* ZrGaTePtBr7 (space group P-1): ML-r²SCAN+rVV10 shifted to the HSE06 gap onset of direct absorption at 10 per μm 2.92 eV